Values estimated by a neural network for materials that may not exist (not calculations):

Calculations on the matlockite-type BiOCl(001)–Al(111) interface with ML-r²SCAN+rVV10 with HSE06 band edges yield an electron barrier height of -0.12 eV. With ML-r²SCAN+rVV10 with HSE06 band edges, we obtain for the wolframite-type ZnWO4(010)–Ir(111) interface an electron barrier height of 0.87 eV. With ML-r²SCAN+rVV10 with HSE06 band edges, we obtain for Ir(001) on GaN(10−10) (wurtzite structure) an electron barrier height of 1.65 eV. With ML-r²SCAN+rVV10 with HSE06 band edges, we obtain for the In2O3(110) (bixbyite type)–Zn(0001) interface an electron barrier height of -0.18 eV. With ML-r²SCAN+rVV10 with HSE06 band edges, we obtain for the scheelite-type CaWO4(112)–Pt3Sn(111) interface an electron barrier height of 1.87 eV. Calculations on the rutile-type SnO2(110)–TiAl(101) interface with ML-r²SCAN+rVV10 with HSE06 band edges yield an electron barrier height of -0.51 eV. With ML-r²SCAN+rVV10 with HSE06 band edges, we obtain for the Sr-terminated orthorhombic perovskite-type SrHfO3(010)–Pd(111) interface an electron barrier height of 3.20 eV. With ML-r²SCAN+rVV10 with HSE06 band edges, we obtain for TiN(001) on SrO-ended SrTiO3(001) (cubic perovskite structure) an electron barrier height of 0.08 eV. With ML-r²SCAN+rVV10 with HSE06 band edges, we obtain for Ni(001) on MgTiO3(10−14) (ilmenite structure) an electron barrier height of 1.23 eV. Calculations on the Sr-terminated orthorhombic perovskite-type SrSnO3(010)–Ir(111) interface with ML-r²SCAN+rVV10 with HSE06 band edges yield an electron barrier height of 0.92 eV. With ML-r²SCAN+rVV10 with HSE06 band edges, we obtain for the scheelite-type BaWO4(001)–V(110) interface an electron barrier height of 1.39 eV. Calculations on Ir(111) on LiF(001) (rock salt structure) with ML-r²SCAN+rVV10 with HSE06 band edges yield an electron barrier height of 6.68 eV.